Estimates, from a fitted model

Columns: ML-estimated modulus of compression [GPa]; ML-estimated melting point [K]; ML-estimated thermal conductivity k [W/m·K]; ML-estimated volume per atom [Å³]; ML-estimated energy of formation [eV/atom]
Hg2 Mo3 N1 is 184 1335 8.4 15.5 -0.04
Co1 Sb1 Sc1 (F-43m) is 109 1629 8.1 18.5 -0.75
La1 O1 P1 (P4/nmm) is 90 1886 2.99 19.2 -2.60
Ba1 O16 S4 Sm2 is 52 1060 1.53 13.8 -2.44
Ba3 F2 Ho2 O5 is 91 2031 1.51 17.7 -3.68
Cr4 Er1 O8 Rb1 is 160 2286 3.19 11.7 -2.65
Er1 H7 Mg2 is 62 1084 3.93 9.2 -0.40
Lu6P18Ge12TiC4 is 66 1261 2.82 19.3 -0.46
Mn2In0.05Al0.95B2 is 124 1670 14.0 9.4 -0.41
HoP2 is 89 1760 3.18 19.5 -1.18
As2 C4 N4 Zn1 (P6_222) is 16.4 519 3.19 19.5 0.40
Ge4 O22 Sr4 Ti5 is 110 1585 2.29 12.6 -2.91
O12 Pr2 W3 (Pbcn) is 63 1418 1.99 15.0 -2.74
Cr0.17Ga0.83PO4 is 46.7 1280 3.53 12.8 -2.44
Mg2 N4 Ta1 Y1 is 157 2183 4.60 12.2 -1.44
Pt2 S7 Y2 is 79 1543 6.8 20 -1.26
Cs2 Nb1 O5 Si1 is 43.9 1534 1.35 18.3 -2.77
BiFe0.25O3Sc0.75 is 105 1480 1.76 13.6 -2.28
As3 Rb1 is 13.1 757 1.17 33 -0.28
Ga4 Os1 Pr1 is 107 1489 13.2 18.2 -0.51
CoS0.92Se0.08O4 is 72 1075 2.89 11.6 -1.50
Sr0.02Ca0.98CO3 is 70 1341 1.92 11.9 -2.53
Ga6 K2 Re1 is 46.4 984 8.6 22 -0.16
EuGe2.7Ga0.3Co is 81 1223 9.1 18.4 -0.54